Neural-network predictions for known or invented materials (not simulated directly).

crystal & space group & functional & elastic constant C33 [GPa] \\
\hline
TeSiSe & P-6m2 & ML-r²SCAN & 21 \\
Ba3BeGa2P2Se3O & P1 & ML-r²SCAN & 85 \\
OsRu10W & R3 & ML-r²SCAN & 603 \\
Ge6ZnSb2 & P-62m & ML-r²SCAN & 85 \\
Zr4MoIr3 & I4/mmm & ML-r²SCAN & 294 \\
Ba2HfSe4 & I4/mmm & ML-r²SCAN+rVV10 & 106 \\
YAl2GaC & P4/mmm & ML-r²SCAN & 227 \\
Tl2CaAt4 & P2_1 & ML-r²SCAN+rVV10 & 21 \\
CaNi6Al & R-3m & ML-r²SCAN & 254 \\
NbV5Cr4 & P4/mmm & ML-r²SCAN & 251 \\
PbMg3(P2O7)2 & P21/c & ML-r²SCAN+U & 168 \\
KCuZr2F11 & P-1 & ML-r²SCAN & 62 \\
C8H11MnO5 & P2_1/m & ML-r²SCAN+rVV10 & 33 \\
Sc2Si & Pmma & ML-r²SCAN & 152 \\
calcium pyroniobate & C2/m & ML-r²SCAN & 136 \\
Ti5Sc2 & C2/c & ML-r²SCAN & 151 \\